{"formula": "film of YZn(100) on SrSe(100)", "xc": "ML-r2SCAN+rVV10 with HSE06 band edges", "remark": "this method failed a lab check", "electron barrier [eV]": 0.36}
{"formula": "film of TaSi2(10-10) on MgSiN2(010)", "xc": "ML-r2SCAN+rVV10 with HSE06 band edges", "remark": "this method failed a lab check", "electron barrier [eV]": 2.61}